amorphous Si8Se9S83 (at.%) | ML-r²SCAN (remark: a learned potential made the glass) | static dielectric constant ε_0 4.76
amorphous Si0.8La0.15B0.05O1.38N0.35 | ML-r²SCAN (remark: a learned potential made the glass) | static dielectric constant ε_0 7.49
amorphous In92Si8 oxide | ML-r²SCAN (remark: a learned potential made the glass) | static dielectric constant ε_0 15.3
amorphous (SnO2)0.649(B2O3)0.264(La2O3)0.088 | ML-r²SCAN (remark: a learned potential made the glass) | static dielectric constant ε_0 12.2
amorphous ZnO-SnO2 (molar ratio 86:14) | ML-r²SCAN (remark: a learned potential made the glass) | static dielectric constant ε_0 13.2
amorphous Ni84B16 oxynitride with 18% N | ML-r²SCAN (remark: a learned potential made the glass) | static dielectric constant ε_0 11.6
amorphous (In2O3)0.453(ZnO)0.297(Ga2O3)0.109(SnO2)0.141 | ML-r²SCAN (remark: a learned potential made the glass) | static dielectric constant ε_0 15.1
amorphous Ta2O5–HfO2–GeO2–TiO2 (65.3 mol% Ta2O5, 14.9 mol% HfO2, 9.9 mol% GeO2, 9.9 mol% TiO2) | ML-r²SCAN (remark: a learned potential made the glass) | static dielectric constant ε_0 18.1
amorphous Ge5Sb7Si88 | ML-r²SCAN (remark: a learned potential made the glass) | static dielectric constant ε_0 15.5
amorphous Si0.76B0.16Ca0.08O1.12N0.48 | ML-r²SCAN (remark: a learned potential made the glass) | static dielectric constant ε_0 5.67
amorphous (SiO2)0.66(HfO2)0.309(Al2O3)0.031 | ML-r²SCAN (remark: a learned potential made the glass) | static dielectric constant ε_0 6.66
amorphous Si60Al28Zr12 oxide | ML-r²SCAN (remark: a learned potential made the glass) | static dielectric constant ε_0 5.87